Compound, Functional, Remark, Effective work function [eV]
largely disordered Be3Pt on amorphous HfO2, ML-DFT-r2SCAN, a learned potential made the glass; this method failed a lab check, 3.83
GaSr electrode on ZrO2, ML-DFT-r2SCAN, a learned potential made the glass; this method failed a lab check, 3.53
"crystalline Ta3MoN4 electrode on HfSiO4, interfacial oxygen 2 nm⁻²", ML-DFT-r2SCAN, a learned potential made the glass; this method failed a lab check, 5.57
Ir3Mn electrode on SiO2, ML-DFT-r2SCAN, a learned potential made the glass; this method failed a lab check, 4.78
Ni3Be electrode on SiO2, ML-DFT-r2SCAN, a learned potential made the glass; this method failed a lab check, 4.40
Zr3Ru electrode on HfO2, ML-DFT-r2SCAN, a learned potential made the glass; this method failed a lab check, 3.49
NbRh electrode on SiO2, ML-DFT-r2SCAN, a learned potential made the glass; this method failed a lab check, 4.15
NiTi electrode on HfSiO4, ML-DFT-r2SCAN, a learned potential made the glass; this method failed a lab check, 4.01